# Neural-network predictions for possibly hypothetical materials

## Mn4ZnPtN2 (Pm)
ML-r2SCAN results
modulus of elasticity in shear: 69 GPa